Learned estimates of DFT results for possibly hypothetical materials (not calculations).

We ran ML-r2SCAN+SOC on C$_{11}$H$_{12}$F$_3$SbO$_2$ (space group No. 4) and found that its conduction-band spin splitting Δ$_c$ is 0.1 meV.
We ran ML-r2SCAN+SOC on C$_5$H$_2$ReO$_5$ (space group No. 33) and found that its conduction-band spin splitting Δ$_c$ is 1.7 meV.
We ran ML-r2SCAN+SOC on C$_{18}$H$_{54}$B$_2$S$_2$Si$_4$ (space group No. 2) and found that its conduction-band spin splitting Δ$_c$ is 0.0 meV.
When Nb$_2$TeMoO$_{10}$ (space group No. 1) is calculated with ML-r2SCAN+SOC, the conduction-band spin splitting Δ$_c$ is 10.2 meV.